Estimated by a model fitted to DFT

polar orthorhombic HfO2 in Pca21, defect pair of oxygen-site fluorine and hafnium-site lanthanum (FO–LaHf); ML-HSE; binding energy (positive if they attract) (Fermi level at the host's own trapped hole's level) 0.01 eV
HfZrO4 in Pc, defect pair of hafnium-site germanium and oxygen-site phosphorus (GeHf–PO), ordered alloy; ML-predicted HSE; binding energy (positive if they attract) (Ge_Hf(0) + P_O(+5) → Ge_Hf–P_O(+5)) 2.2 eV
zinc-blende CdTe in F-43m, P on Te's site next to interstitial Te; estimated HSE; binding energy (positive if they attract) (between neutral defects) 1.07 eV
cubic BAs in F-43m, defect pair of boron-site beryllium and boron-site sodium (BeB–NaB); ML-estimated HSE; binding energy (positive if they attract) (Be_B(-1) + Na_B(-2) → Be_B–Na_B(-3)) -0.85 eV